Surrogate-model predictions

I-4 Ni3P(110) on Pm-3m VTc(110) by estimated r2SCAN+rVV10 => work of separation (WoS) 4.01 J/m^2
ThN(111) (Fm-3m) deposited on NdMg₂(111) (Fd-3m) by estimated r2SCAN+rVV10 => work of separation (WoS) 2.71 J/m^2